Crystal & Space group & Method & Absorptive part of the interband relative permittivity at 3 eV \\
\hline
Ti$_4$ZrN$_5$ & #162 & ML-DFT-r2SCAN & 2.00 \\
YPtSi & #109 & ML-DFT-r2SCAN & 6.60 \\
IrPd$_2$Ni$_3$ & #123 & ML-DFT-r2SCAN & 12.0 \\
Y$_3$MgAg$_2$ & #123 & ML-DFT-r2SCAN & 7.43 \\
NaZr$_{21}$Ag$_7$C$_{20}$ & #147 & ML-DFT-r2SCAN & 10.9 \\
Ru$_3$GaAl$_2$ & #65 & ML-DFT-r2SCAN & 11.5 \\
Mg2Pt3AlSb4 & P31m & ML-DFT-r2SCAN & 14.8 \\
Ti2SiRh2Al5 & P4/mbm & ML-DFT-r2SCAN & 13.0 \\
Sr3Co2Al7 & I4/mmm & ML-r2SCAN+U & 13.9 \\
YPtInSn2 & P4/nmm & ML-DFT-r2SCAN & 16.5 \\
CaMo2Ir & F-43m & ML-DFT-r2SCAN & 21.2 \\
Ba6AlSn7Rh4 & Amm2 & ML-DFT-r2SCAN & 9.6 \\
TbNi6GeP3 & Imma & ML-DFT-r2SCAN & 11.1 \\
InGe$_2$ & #64 & ML-DFT-r2SCAN & 22.0 \\
Ca$_{10}$Ni$_4$Ge$_5$Pd$_6$ & #15 & ML-DFT-r2SCAN & 8.2 \\
Zr$_4$CMg & #10 & ML-DFT-r2SCAN & 12.2 \\
Ti$_5$GaZn$_4$ & #123 & ML-DFT-r2SCAN & 13.3 \\
LuGa2 & Cmmm & ML-DFT-r2SCAN & 17.0 \\
Ca2Ni4AsP3 & P-4m2 & ML-DFT-r2SCAN & 6.94 \\
Sc$_2$Sb$_{17}$ & #166 & ML-DFT-r2SCAN & 17.6 \\
Sr$_2$InTe$_2$Rh$_4$ & #10 & ML-DFT-r2SCAN & 8.3 \\
RbTh2Au6 & Immm & ML-r2SCAN+rVV10 & 7.8 \\
Ce$_6$Mg$_{23}$Sb & #225 & ML-DFT-r2SCAN & 10.8 \\
Hf$_{10}$NbAlIn$_4$ & #97 & ML-DFT-r2SCAN & 14.0 \\
La4BiS2 & Cmcm & ML-r2SCAN+rVV10 & 7.30 \\
Al$_3$Ga$_9$Cu$_{12}$Sn$_2$ & #6 & ML-DFT-r2SCAN & 12.5 \\
NiCu$_3$ & #221 & ML-DFT-r2SCAN & 9.8 \\
Zr$_8$Ni$_3$Au & #21 & ML-DFT-r2SCAN & 13.9 \\
Ba$_2$YAg & #99 & ML-DFT-r2SCAN & 5.40 \\
Ca$_{33}$Y$_7$Zn$_2$Ir$_4$Au$_3$ & #12 & ML-DFT-r2SCAN & 3.90 \\
Ca$_2$Rh$_4$SnGa$_3$ & #115 & ML-DFT-r2SCAN & 8.3 \\
Cu$_2$PTe$_4$ & #121 & ML-DFT-r2SCAN & 7.9 \\